Please note that all values here are machine-learned estimates of the indicated method's results, not actual calculations or measurements. Some random noise has been added.

Our surrogate HSE06 hybrid DFT estimate of the binding energy Eb for neutral defects (isolated defects minus complex) for a substitutional lithium atom neighboring a substitutional cobalt atom in Si-I is 1.2 eV.
With the surrogate HSE06 hybrid DFT functional, the binding energy (positive if they attract) (between neutral defects) for Cd on Ge's site next to Nb on Si's site in zinc-blende SiGe (F-43m, an ordered alloy) works out to about 1.4 eV.
Next is an Au interstitial defect complexed with a Nb interstitial defect (Au_i–Nb_i) in zinc-blende GeSi (compositionally ordered alloy), where surrogate HSE06 hybrid DFT puts the binding energy (positive if they attract) (between neutral defects) at about 1.13 eV.
The surrogate HSE06 hybrid DFT number for the binding energy for neutral defects (isolated defects minus complex) of F on Si's site next to interstitial Nb in zinc-blende SiGe (F-43m, an ordered alloy) is 2.71 eV.
The surrogate HSE06 hybrid DFT result for the pair binding energy (neutral defects, positive = bound) of a substitutional hafnium dopant next to the fluorine interstitial (Hf_Ge–F_i) in diamond-cubic Ge (Fd-3m) is about 2.1 eV.
With the surrogate HSE06 hybrid DFT functional, the binding energy (neutral defects, positive if bound) for the (Zr$_{\mathrm{i}}$–Ag$_{\mathrm{Ge}}$) defect complex in diamond-cubic Ge (Fd-3m) works out to 2.1 eV.
Next is a vacancy of Ge next to Zr on Si's site in zinc-blende SiGe (F-43m, an ordered alloy), where surrogate HSE06 hybrid DFT puts the pair binding energy for neutral pair from neutral constituents (energy released on pairing) at 2.9 eV.
For the E_bind for neutral pair from neutral constituents (energy cost of separating the pair) for a defect pair of Na at an interstitial site and Zn at an interstitial site in zincblende Si0.5Ge0.5 (long-range-ordered alloy), the surrogate HSE06 hybrid DFT value is 1.0 eV.
The predicted binding energy of the complex for neutral defects (positive means attraction) for the Sb_Si-Nb_Ge associate in zinc blende SiGe (ordered alloy phase), using surrogate HSE06 hybrid DFT, is 1.0 eV.
The total neutral-cluster binding energy obtained with surrogate HSE06 hybrid DFT for the SiBeV cluster in diamond-cubic Ge is 0.5 eV.
The predicted binding energy E_b (> 0 is attractive) for neutral defects for interstitial N next to interstitial O in diamond cubic Si (Fd-3m), using surrogate HSE06 hybrid DFT, is 0.8 eV.
The binding energy E_b (positive if bound) for neutral pair from neutral constituents that surrogate HSE06 hybrid DFT assigns to a nearest-neighbor Cu_Ge–Hᵢ pair in diamond-cubic germanium is about 1.2 eV.
Within surrogate HSE06 hybrid DFT, the binding energy (positive if they attract) (between neutral defects) for a pair made of a ruthenium atom occupying a germanium lattice site and a bromine atom occupying a silicon lattice site (Ru_Ge–Br_Si) in zincblende GeSi (F-43m, No. 216, an ordered alloy) comes to 1.4 eV.
Applied to a magnesium–iron defect pair (Mg_Ge–Feᵢ) in zinc-blende Si₀.₅Ge₀.₅ (compositionally ordered alloy), surrogate HSE06 hybrid DFT gives the pair binding energy (energy released on pairing) for neutral defects as 2.2 eV.
